A fitted model's guesses for known or invented materials (not first-principles results).

[an ML model of a dielectric-dependent hybrid with spin–orbit coupling] β-(InxGa1−x)2O3 (x = 0.25)–β-(InxGa1−x)2O3 (x = 0.125) heterointerface, (001) orientation, at the in-plane lattice constant of β-Al0.5Ga1.5O3 (remark: this method failed a lab check): valence band step from β-In0.25Ga1.75O3 to β-In0.5Ga1.5O3 = 0.13 eV
[an ML model of a dielectric-dependent hybrid with spin–orbit coupling] β-(AlxGa1−x)2O3 (x = 0.25)–β-(AlxIn1−x)2O3 (x = 0.75) heterointerface, (001) orientation, at the in-plane lattice constant of β-Al0.75In0.25GaO3 (remark: this method failed a lab check): valence band step from β-Al1.5In0.5O3 to β-Al0.5Ga1.5O3 = 0.28 eV
[an ML model of a dielectric-dependent hybrid with spin–orbit coupling] PbHfxGe1−xO3 (x = 0.5)–KTaxNb1−xO3 (x = 0.5) heterointerface, (001) orientation, at the in-plane lattice constant of SrZrO3 (remark: this method failed a lab check): valence band step from KTa0.5Nb0.5O3 to PbHf0.5Ge0.5O3 = 0.52 eV
[an ML model of a dielectric-dependent hybrid with spin–orbit coupling] β-Al1.25In0.25Ga0.5O3–β-(AlxGa1−x)2O3 (x = 0.625) heterointerface, (−201) orientation, at the in-plane lattice constant of β-Ga2O3 (remark: this method failed a lab check): valence band step from β-Al1.25Ga0.75O3 to β-Al1.25In0.25Ga0.5O3 = 0.17 eV
[an ML model of a dielectric-dependent hybrid with spin–orbit coupling] β-(AlxGa1−x)2O3 (x = 0.75)–β-(AlxGa1−x)2O3 (x = 0.375) heterointerface, (−201) orientation, at the in-plane lattice constant of β-Ga2O3 (remark: this method failed a lab check): valence band step from β-Al0.75Ga1.25O3 to β-Al1.5Ga0.5O3 = -0.25 eV
[an ML model of a dielectric-dependent hybrid with spin–orbit coupling] KNbO3–LaAlxY1−xO3 (x = 0.75) heterointerface, (001) orientation, at the in-plane lattice constant of K0.5Ag0.5NbO3 (remark: this method failed a lab check): valence band step from LaAl0.75Y0.25O3 to KNbO3 = 0.06 eV
[an ML model of a dielectric-dependent hybrid with spin–orbit coupling] SrSnO3–CaZrO3 heterointerface, (001) orientation, at the in-plane lattice constant of K0.5Na0.5Ta0.25Nb0.75O3 (remark: this method failed a lab check): valence band step from CaZrO3 to SrSnO3 = -0.34 eV
[an ML model of a dielectric-dependent hybrid with spin–orbit coupling] KTa0.5Sb0.5O3/NaTaO3 on BaSnO3(001) (remark: this method failed a lab check): valence band step from NaTaO3 to KTa0.5Sb0.5O3 = -0.27 eV